# Learned estimates of DFT results for materials that may not exist (not simulated directly)

Q: What does ML-r2SCAN give for Y26Al3Ni3Pd4 (Cm)?
A: The plasma energy in r2SCAN is 1.23 eV.

Task: estimate the ML-r2SCAN+rVV10 with HSE06 band edges result for Li2Te(111) (Fm-3m) contacted by Ti5Si3(10-10) (P63/mcm) (remark: this method failed a lab check).
Answer: electron barrier 0.42 eV